# A fitted model's guesses for materials that may not exist (not simulated directly)

[ML-r2SCAN] monoclinic La4Y3Ga3Ni2Ag6 (P2/m): absorptance averaged over the solar spectrum in the opaque limit = 40.4 %